Surrogate-model predictions

Calculations on one K atom in an interstitial position with O at an interstitial site as its nearest neighbour in monoclinic HfO2 (P21/c) with ML-HSE06 (remark: shallow levels aren't counted) yield a thermodynamic +1/-1 level above the valence band of 2.14 eV.